Values estimated by a neural network for possibly hypothetical materials (not simulated directly)

formula  functional  remark  result
BaZrO3/NaSbO3 on CaTiO3(001)  an ML model of a dielectric-dependent hybrid with spin–orbit coupling  this method failed a lab check  valence-band edge of BaZrO3 above that of NaSbO3 0.84 eV
β-(AlxGa1−x)2O3 (x = 0.625)/β-AlxIn1−xGaO3 (x = 0.75) heterojunction, (010) orientation, at the in-plane lattice constant of β-Al0.25Ga1.75O3  an ML model of a dielectric-dependent hybrid with spin–orbit coupling  this method failed a lab check  valence-band edge of β-Al1.25Ga0.75O3 above that of β-Al0.75In0.25GaO3 -0.08 eV
β-Ga2O3/β-(AlxIn1−x)2O3 (x = 0.75) heterojunction, (001) orientation, at the in-plane lattice constant of β-Al0.75In0.25GaO3  an ML model of a dielectric-dependent hybrid with spin–orbit coupling  this method failed a lab check  valence-band edge of β-Ga2O3 above that of β-Al1.5In0.5O3 0.26 eV
NaSbO3/KTaxSb1−xO3 (x = 0.5) heterojunction, (001) orientation, at the in-plane lattice constant of PbTiO3  an ML model of a dielectric-dependent hybrid with spin–orbit coupling  this method failed a lab check  valence-band edge of NaSbO3 above that of KTa0.5Sb0.5O3 -0.14 eV
LaAlxIn1−xO3 (x = 0.25)/KxNa1−xTaO3 (x = 0.5) heterojunction, (001) orientation, at the in-plane lattice constant of PbTiO3  an ML model of a dielectric-dependent hybrid with spin–orbit coupling  this method failed a lab check  valence-band edge of LaAl0.25In0.75O3 above that of K0.5Na0.5TaO3 0.40 eV
YAlxSc1−xO3 (x = 0.5)/La0.5Bi0.5Sc0.5Lu0.5O3 heterojunction, (001) orientation, at the in-plane lattice constant of LaAl0.75Ga0.25O3  an ML model of a dielectric-dependent hybrid with spin–orbit coupling  this method failed a lab check  valence-band edge of YAl0.5Sc0.5O3 above that of La0.5Bi0.5Sc0.5Lu0.5O3 -1.20 eV
KNbO3/BiScO3 heterojunction, (001) orientation, at the in-plane lattice constant of BaSnO3  an ML model of a dielectric-dependent hybrid with spin–orbit coupling  this method failed a lab check  valence-band edge of KNbO3 above that of BiScO3 -0.26 eV
PbHfO3/KTaO3 heterojunction, (001) orientation, at the in-plane lattice constant of Ba0.5Pb0.5Zr0.5Ge0.5O3  an ML model of a dielectric-dependent hybrid with spin–orbit coupling  this method failed a lab check  valence-band edge of PbHfO3 above that of KTaO3 0.81 eV